Estimates, from a fitted model

Columns: ML-estimated workfunction [electron-volts]; ML-estimated energy of formation [eV/atom]; ML-estimated volume per atom [Å³]; ML-estimated Debye characteristic temperature [K]; ML-estimated melting temperature [K]
YNO3, 4.78 -1.98 12.56 386 1136
LuGaO3, 4.19 -3.11 11.96 462 2217
ErP0.45As0.55, 4.11 -1.67 23.0 314 2589
BaCoSF, 3.34 -2.23 18.94 290 1424
La0.6Ca0.4B6, 2.71 -0.47 9.93 860 2728
B6Rh, 5.29 -0.15 7.85 804 1873
NaAg7S4, 4.89 -0.27 19.84 172 1075
CuCON, 5.28 -0.30 13.97 210 583
Ce0.4Pr0.6B6.2, 2.45 -0.52 10.00 705 2897
Ga3S4, 5.09 -1.04 21.8 300 1332
Hf0.78Ta0.22C0.97, 3.90 -1.05 12.26 558 4105
Gd(TlS)3, 4.08 -1.04 27.0 150 1069
Bi0.3Te2Sb0.7Tl, 4.77 -0.23 33.0 162 861
NaPrS3, 4.42 -1.64 23.7 256 1080
CuAs2S4, 5.48 -0.22 21.9 211 667
VTeAs, 4.65 -0.43 19.48 295 1339